Estimates for ideal, clean interfaces

| formula | theory | remark | work of separation W_sep [J m-2] |
|---|---|---|---|
| P-3m1 Sb2Te(0001) on Cmcm BaPd(111) | surrogate r2SCAN+rVV10 | - | 1.12 |
| Fm-3m NiSi2(111) on Pm-3m SrHg(111) | surrogate r2SCAN+rVV10 | - | 1.66 |
| Zr3Al3C5(0001) (P6_3/mmc) deposited on gallium nitride (0001)A (P6_3mc) | surrogate r2SCAN+rVV10 | this method failed a lab check: work of separation | 4.46 |
| Ti3AlC(100) (Pm-3m) deposited on ditantalum boride (001) (I4/mcm) | surrogate r2SCAN+rVV10 | - | 4.94 |